Estimates, from a fitted model

ML-estimated Debye θ [K]
Al$_{3}$Hf$_{2}$Pd$_{2}$VZr is 335
Ni$_{4}$P$_{2}$Te is 332
Bi$_{2}$Ta is 196
FePY [F$\bar{4}$3m, no. 216] is 402
DyP3 is 343
Ba$_{0.26}$Pb$_{3}$Sr$_{0.74}$ is 133
AsGaOs is 330
Al$_{4}$Pt$_{7}$Sm$_{3}$ is 241
AuOYb is 212
Ta$_{0.7725}$Nb$_{0.2575}$Se$_{2}$ is 206
Ni$_{3}$O$_{2}$Tl$_{2}$ is 197
KNi$_{2}$Te$_{2}$ is 171
GaIrRuSn is 317
Pb$_{1.89}$Bi$_{0.11}$Pd is 156
Au0.94Fe0.06 is 160
AlAu$_{2}$Ta is 183